Surrogate-model predictions

When the O_C substitutional defect with Cu at an interstitial site as its nearest neighbour in 4H-SiC is calculated with estimated HSE06 (remark: shallow levels aren't counted), the 0/-1 thermodynamic level (from VBM) is 3.03 eV.